CsAg₂CeF₈ (I422)
functional: ML-PBEsol
resistivity at 300 K: 141 μΩ cm

amorphous 79.5TeO₂-20.5Nb₂O₅ (mol%)
functional: ML-r2SCAN+rVV10
remark: a learned potential made the glass
Young's modulus: 54 GPa

La2InSb (Cmcm)
functional: ML-r2SCAN
plasma frequency: 1.92 eV

PdCoO2 on ZnO(000-1)
functional: ML-r2SCAN with HSE06 band edges
remark: this method failed a lab check
electron barrier: 1.83 eV

WRuRhGe (P4/nmm), (101) surface plane
functional: ML-r2SCAN
work function: 4.74 eV

Pd₅As₃ (Pmm2), (100) surface plane
functional: ML-r2SCAN+rVV10
surface energy: 1.02 J/m2

NiBi₂/GaN(0001̄) contact
functional: ML-r2SCAN with HSE06 band edges
remark: this method failed a lab check
electron barrier: 1.66 eV

Rb₂AgSbI₆ (Fm3̄m)
functional: ML-r2SCAN+rVV10
formation energy: -0.89 eV/atom

ScGaGe₂ (Cmcm)
functional: ML-r2SCAN
resistivity at 300 K: 25.3 μΩ cm

Sr2ZnCeS5 (Cmc21)
functional: ML-r2SCAN
formation energy: -1.97 eV/atom

AlAs₁₋ₓPₓ (x = 0.0625)–Al₀.₈₁₂₅Ga₀.₁₈₇₅As₀.₇₅Sb₀.₂₅ heterointerface, (001) orientation, at the in-plane lattice constant of GaAs
functional: ML-HSE06 + SOC
remark: this method failed a lab check
electron barrier from the first layer into the second: 0.07 eV

P6₃/mmc MnSb(101̄0) contact on Cmc2₁ BaZnF₄(010)
functional: ML-r2SCAN+rVV10 with HSE06 band edges
remark: this method failed a lab check
electron barrier: 2.23 eV